These calculated values have been blurred a little, so none is exact

## wurtzite GaN, As at a N site paired with a Ca_Ga substitution
approximate HSE06 results
remark: As_N–Ca_Ga can rearrange into a lower defect
binding energy (positive if they attract) (As_N(0) + Ca_Ga(-1) → As_N–Ca_Ga(-1)): -0.4 eV

## HfO2 (space group Pca21), complex of a C_O substitution and F replacing an O atom
approximate HSE06 results
binding energy of the pair in charge state -3: 0.29 eV

## silicon, complex of B replacing a Si atom and P replacing a Si atom
approximate HSE06 results
binding energy (positive if they attract) (B_Si(-1) + P_Si(+1) → B_Si–P_Si(0)): 0.01 eV

## θ-Al2O3, nearest-neighbor pair of Hf on the Al site and substitutional Hf on the Al sublattice
approximate HSE06 results
remark: the host may rearrange around Hf_Al–Hf_Al(-1)
transition level above valence band (0/-1): 6.09 eV